These calculated values have been blurred a little, so none is exact

A titanium atom occupying a silicon lattice site neighboring a missing silicon atom in 4H-SiC was studied in approximate DFT-HSE06 (remark: Ti_Si–v_Si can rearrange into a lower defect; v_Si can rearrange into a lower defect), where its E_bind (Ti_Si^× + v_Si′′ → (Ti_Si–v_Si)′′, > 0 is attractive) equals 0.18 eV.
Ga on Hf's site next to La on Hf's site in HfZrO4 (space group Pc) (an ordered alloy) was studied in approximate DFT-HSE06 (remark: the host may rearrange around Ga_Hf–La_Hf(0)), where its E_bind (Ga_Hf^× + La_Hf^× → (Ga_Hf–La_Hf)^×, > 0 is attractive) equals 1.95 eV.